About these data: all values are estimated by a machine-learned model of the named method and are neither calculated nor measured. Some random noise has been added.

Density functional theory with ML-predicted HSE06 puts the Eb (positive means attraction) for neutral defects for Se on O's site next to interstitial Zr in cubic Y2O3 (Ia-3) at about 0.7 eV.
The binding energy (positive if they attract) (between neutral defects) obtained with ML-predicted HSE06 for O on N's site next to interstitial Nb in BN (F-43m) is 1.92 eV.
The dopant segregation energy obtained with ML-predicted r²SCAN for B on the Si sublattice at the NbIr/Si(110) interface (remark: an idealized interface) is -0.80 eV.
Estimated interfacial dopant segregation energy for substitutional Bi where TiAl meets Si(100) (remark: an idealized interface) (ML-predicted r²SCAN): -1.7 eV.
In the case of interstitial Na added to the Sn2V complex in diamond cubic silicon (Fd-3m), the interstitial binding energy (relative to the existing neutral cluster and a distant neutral interstitial, positive if bound) from ML-predicted HSE06 is 1.8 eV.
Applied to a Co–Cu defect pair (Co_Si–Cuᵢ) in diamond cubic Si (Fd3̄m, No. 227), ML-predicted HSE06 gives the binding energy (positive if they attract) (between neutral defects) as 1.69 eV.
Note that the ML-predicted HSE06 pair binding energy for neutral pair from neutral constituents (energy released on pairing) for Cd on Si's site next to Ta on Ge's site in zinc-blende SiGe (F-43m, an ordered alloy) is 1.2 eV.
Next is the Be_Si substitutional defect at the Cu/Si(111) interface (remark: an idealized interface), where ML-predicted r²SCAN puts the dopant segregation energy at about -2.19 eV.
The dopant segregation energy for Ba on Si(100) with Ga occupying one Si site at the interface (remark: an idealized interface), according to ML-predicted r²SCAN, is -1.1 eV.
Within ML-predicted HSE06, the interstitial binding energy (relative to the existing neutral cluster and a distant neutral interstitial, positive if bound) for the complex formed when a single Co interstitial joins the vacancy-centred Si4V cluster in diamond-cubic Ge comes to 4.5 eV.
The binding energy (positive if they attract) (between neutral defects) obtained with ML-predicted HSE06 for a N atom occupying an O lattice site complexed with a vacancy on the O sublattice (NO–VO) in hexagonal lanthanum oxide is 3.63 eV.
